Estimates, from a fitted model

Columns: ML-estimated elastic constant C11 [GPa]; ML-estimated Debye temperature [K]
Mn3Al2(PbO4)3, 164, 367
KCaF3 (potassium calcium fluoride), 111, 419
Ti0.8V0.2, 142, 294
Ru0.96Fe0.04S1.92 (ruthenium iron sulfide), 393, 541
RbDyF4 (rubidium dysprosium fluoride), 91, 273
intermetallic CrPdRu, 320, 412
Cs3AlSe3 (cesium aluminum selenide), 22.8, 126
intermetallic Ba2TmCu3Ni6, 121, 253
V4CuAg2O12 (vanadium copper silver oxide), 95, 316
MoNbTa, 337, 307
Ru0.85Ir0.15O2 (ruthenium iridium oxide) (P42/mnm), 366, 532
Mn2.43Fe0.47Ca0.072Sr0.048Al1.98Ge3O12, 282, 605
Al3NiF11, 158, 587
TbB2Ni2N, 313, 460
Ni2As (nickel arsenide), 211, 298
intermetallic LuTi, 110, 234
Li3CdBi2F11 (lithium cadmium bismuth fluoride), 90, 304
K2NaBiBr6 (potassium sodium bismuth bromide), 28.7, 144
intermetallic Fe0.6Cr0.4, 260, 475
intermetallic LaRu2Sn2, 165, 240
S3Sb6.2Te0.8, 75, 197
Zn0.74Fe0.036Co0.144Mg0.08Sc1.99O4, 249, 602
RbBaF3 (rubidium barium fluoride) (Pm-3m), 73, 248
intermetallic LaRh (Pm-3m), 105, 182
Fe0.95Mg0.05CO3, 227, 522
Y3Co5Si (yttrium cobalt silicide), 165, 331
Cs2AgLaCl6 (cesium silver lanthanum chloride) (Fm-3m), 44.8, 158
intermetallic LaCe0.094Ho0.846, 53, 151
NaCu2F5 (sodium copper fluoride), 85, 344
NaSr3Ti2IO10, 171, 427
CsGaO2 (cesium gallium oxide), 119, 292
CoBr3 (cobalt(III) bromide), 32.6, 147